Provenance: each value below was estimated by a machine-learned model emulating the named method, and none was calculated or measured. Some random noise has been added.

The film-substrate work of separation (including relaxation, with the impurity remaining on the surface where it is more stable) that ML-estimated r2SCAN+rVV10 assigns to the Ta(110)-on-MoSi-ended A15-type Mo3Si(001) interface carrying Cl at 1 monolayer coverage (remark: this method has passed no lab check, and failed one on pairs that react) is 1.0 J/m².
Next is Co(0001) deposited over 2.9e14 S atoms per square centimetre on CrB-type VB(111) (remark: this method has passed no lab check, and failed one on pairs that react), where ML-estimated r2SCAN+rVV10 puts the relaxed film-substrate work of separation at 3.8 J/m2.
The predicted binding energy (drop in energy from two distant neutral defects to one neutral pair) for a pair of adjacent defects in GeO2 (P42/mnm) comprising the V_Ge defect and a single Li atom replacing Ge, using ML-estimated HSE06, is -1.0 eV.
Applied to Pd(001) deposited over Al at 12.1 atoms per nm² on Sr-ended SrHfO3(101) (orthorhombic perovskite structure) (remark: this method failed a lab check: a work of adhesion's change between two substrates), ML-estimated r2SCAN+rVV10 gives the work of separation as 1.5 J/m².
The association energy (energy released on pairing, with all species neutral) obtained with ML-estimated HSE06 for one In atom in place of a host Si atom directly beside Ca substituting for Si in zircon, ZrSiO4 is 0.83 eV.
Method: ML-estimated HSE06; property: defect-defect binding energy; structure: one Ag atom in an interstitial position and a single F interstitial on neighbouring sites in α-quartz SiO2 (remark: all defects neutral); value: 5.2 eV.
Next is a complex of one Ta atom in an interstitial position and Zn at an interstitial site at nearest-neighbour separation in BN (F-43m), where ML-estimated HSE06 puts the pair dissociation energy (energy needed to split the neutral pair into isolated neutral defects) at about 1.6 eV.
